# Estimates from a network trained on simulations for real and hypothetical materials (not simulated directly)

Compound & Space group & Method & Specific surface energy [J m⁻²] \\
\hline
CrCuS$_2$(0001) slab & R$\bar{3}$m & ML-r²SCAN & 0.67 \\